Machine-learning estimates, not calculations

[ML-estimated HSE06] 2H-WSe2, nearest-neighbor pair of a Ni_i interstitial and a K atom at an interstitial site: binding energy of the complex formed via K_i(+1) + Ni_i(0) → K_i–Ni_i(+1) = -0.03 eV
[surrogate HSE06] bulk 2H-MoS2, 1NN complex of substitutional Ga on the Mo site with a single In atom replacing Mo: complex binding energy for total charge -3 = -0.52 eV
[ML-predicted HSE06] monoclinic HfO2, C on Hf's site next to interstitial F: binding energy of the neutral pair = 1.22 eV
[ML-estimated HSE06] cuprite (Cu2O), F_i defect as a nearest neighbour of the F_O substitutional defect: charge-conserving binding energy for F_O(-1) + F_i(-1) → F_O–F_i(-2) = 0.01 eV
[estimated HSE06] quartz (SiO2) [P3221], Ga_Si-N_i pair: fixed-charge binding energy for Ga_Si(0) + N_i(+1) → Ga_Si–N_i(+1) = 2.29 eV
[ML-predicted HSE06] 4H-silicon carbide, vanadium at an interstitial site paired with Cl at an interstitial site: E_b ((Cl_i-vanadium_i)^-1 formed from Cl_i^-1 + vanadium_i^0, isolated defects minus complex) = 1.11 eV
[ML-HSE06] rock-salt MgO, S_O-Cu_i pair (remark: shallow levels aren't counted): ε(+2/+1) − E_V = 2.39 eV
[estimated HSE06] hexagonal La2O3 [P-3m1], C_La-Ti_La pair (remark: shallow levels aren't counted): energy of the -4/-5 transition below the conduction band bottom = 0.73 eV
[ML-predicted HSE06] cubic diamond (C), nearest-neighbor pair of substitutional lutetium on the carbon sublattice and gallium replacing a carbon atom (remark: shallow levels aren't counted): location of ε(+2/+1) above the valence band edge = 0.21 eV
[ML-HSE06] alpha-quartz GeO2 [P3121], nearest-neighbor pair of Hf in place of one Ge atom and substitutional Cd on the Ge sublattice: binding energy (positive if they attract) (Fermi level at mid-gap) = 0.18 eV
[surrogate HSE06] SnO2, interstitially diffusing Te in the 0 charge state, rutile: kinetic barrier to long-range diffusion = 0.61 eV
[surrogate HSE06] wurtzite BeO, La on Be's site next to Y on Be's site: binding energy (positive if they attract) (between neutral defects) = 2.28 eV